Estimates from a network trained on simulations for known or invented materials:

When the (114) surface of Ca2Ni3RhGa4 in P-4m2 is calculated with ML-r2SCAN meta-GGA, the E_surf is 1.25 J/m².
We ran ML-r2SCAN meta-GGA on SnGa2Mn5 in I4/mmm and found that its ωp is 3.18 eV.
When ScLuGdH3O3 in Imm2 is calculated with ML-HSE06 hybrid DFT, the predicted E_gap is 4.37 eV.
We ran ML-r2SCAN meta-GGA on PtCoSn4 in C2/c and found that its shear modulus is 37.2 GPa.